Approximate values: calculated results with some random noise added.

Going by approximate HSE06, the peak energy of the highest guest-atom jump for the fluorine–vacancy pair moving on the oxygen sublattice in monoclinic HfO$_{2}$ (+1 charge state) should be 2.53 eV.
The approximate r²SCAN value of the peak energy of the highest guest-atom jump for the platinum–vacancy pair moving on the molybdenum sublattice in Mo is about 1.13 eV.
This section concerns the cadmium–vacancy pair moving on the zinc sublattice in ZnSe (-2 charge state), whose peak energy of the highest guest-atom jump in approximate HSE06 is 1.1 eV.
When the arsenic–vacancy pair moving on the silicon sublattice in 4H-SiC (-2 charge state, unpaired electrons: 1) is treated with approximate HSE06, the peak energy of the highest guest-atom jump is 2.5 eV.
The approximate r²SCAN peak energy of the highest guest-atom jump for the zirconium–vacancy pair moving on the scandium sublattice in bixbyite Sc$_{2}$O$_{3}$ (-2 charge state) is about 2.78 eV.
Modelling the indium–vacancy pair moving on the zinc sublattice in ZnSe (-1 charge state) with approximate HSE06, one finds that the peak energy of the highest guest-atom jump is about 1.2 eV.
Q: What is the approximate HSE06 peak energy of the highest guest-atom jump for the copper–vacancy pair moving on the zinc sublattice in ZnSe (-3 charge state) (remark: The guest and the vacancy have formal charges of one sign, so they may repel, and be kept together only by the definition)? A: about 1.3 eV.
What does approximate HSE06 give for the peak energy of the highest guest-atom jump of S migration by the vacancy mechanism in Ga2O3 (C2/m, β-phase, on O's site, paired with a vacancy of O, charge 0)? 3.7 eV.
Here the peak energy of the highest guest-atom jump for the nitrogen–vacancy pair moving on the oxygen sublattice in bixbyite Y$_{2}$O$_{3}$ (-1 charge state) (remark: At the highest saddle the closed shell isn't the lowest electronic state) is given by approximate HSE06 as about 2.16 eV.
Next is the sulfur–vacancy pair moving on the oxygen sublattice in garnet Y$_{3}$Al$_{5}$O$_{12}$ (neutral) (remark: At the highest saddle the closed shell isn't the lowest electronic state), where approximate HSE06 puts the peak energy of the highest guest-atom jump at about 2.97 eV.
Approximate r²SCAN predicts the peak energy of the highest guest-atom jump for Ti migration by the vacancy mechanism in Ir (Fm-3m, fcc, on Ir's site, paired with a vacancy of Ir) to be about 1.6 eV.
In the case of the carbon–vacancy pair moving on the oxygen sublattice in bixbyite Y$_{2}$O$_{3}$ (-2 charge state) (remark: At the highest saddle the closed shell isn't the lowest electronic state), the peak energy of the highest guest-atom jump from approximate HSE06 is 3.2 eV.
With approximate HSE06, the peak energy of the highest guest-atom jump for the sulfur–vacancy pair moving on the oxygen sublattice in α-quartz SiO$_{2}$ (neutral) (remark: At the highest saddle the closed shell isn't the lowest electronic state) is 4.07 eV.
System: the cobalt–vacancy pair moving on the platinum sublattice in Pt (remark: In r2SCAN the guest polarises the host, so that the supercell has 24 Bohr magnetons at the lowest form, and 20 at the saddle; The program warned of saddle_point at the lowest form or on the highest hop, so an electronic state may not be the lowest); functional: approximate r²SCAN; peak energy of the highest guest-atom jump: about 1.43 eV.
